## trigonal sodium silver fluoride NaAgF₂ in #156
ML-r2SCAN meta-GGA results
bulk modulus: 53 GPa

## Sn(100)/WO₃(001) (monoclinic tungsten trioxide type) interface
ML-r2SCAN+rVV10 results
remark: this method failed a lab check
interface separation energy: 0.6 J/m2

## InAlP₂(001) with a ZrN overlayer
ML-r2SCAN meta-GGA results
interface energy: 1.2 J/m2

## Rb2PdS2 in Cmc21
ML-r2SCAN meta-GGA results
static k value: 9

## Ba2ZnAl4Ge3 in P-4m2
ML-r2SCAN meta-GGA results
shear modulus μ: 30 GPa

## CdSe/MgSe heterojunction, strained to InP (110)
ML-HSE06 + SOC results
remark: this method failed a lab check
conduction band offset E_c(second layer) − E_c(first layer): 1.2 eV

## cubic ZnS(110) grown on rhombohedral Ba₂BiSbO₆(10-11)
ML-r2SCAN+rVV10 results
remark: this method failed a lab check
work of separation per unit area: 0.6 J/m2

## orthorhombic nickel palladium oxide NiPdO₂ in #53
ML-r2SCAN+U results
bulk modulus: 175 GPa

## YGa3SnS7 in P21/c
ML-r2SCAN meta-GGA results
hole mass: 2.2 m_0

## a-Si–P–Se (19 at.% Si, 8 at.% P and 73 at.% Se)
ML-r2SCAN+rVV10 results
remark: a learned potential made the glass
formation energy: -0.2 eV/atom

## orthorhombic Rb₂K₂MgIn₂As₄ in #57
ML-r2SCAN+rVV10 results
shear modulus μ: 13 GPa

## tetragonal K₂Rb₆In₂₈Bi₃Pb in #115
ML-r2SCAN+rVV10 results
E_f: -0.2 eV/atom

## amorphous Al68B32 oxynitride with 33% N
ML-r2SCAN+rVV10 results
remark: a learned potential made the glass
formation energy: -2.4 eV/atom

## Fe3Si on 4H-SiC(000-1)
ML-r2SCAN with HSE06 band edges results
remark: this method failed a lab check
n-type barrier height: 1.2 eV

## monoclinic Na₃Y₅Al₂P₁₀Se₃₀ in #14
ML-r2SCAN meta-GGA results
remark: without LO-TO splitting
highest Γ-point phonon frequency: 506 cm⁻¹

## orthorhombic lanthanum gallium molybdenum oxide LaGaMoO₆ in #33, 300 K
ML-r2SCAN meta-GGA results
monoisotopic lattice thermal conductivity: 3.2 W/mK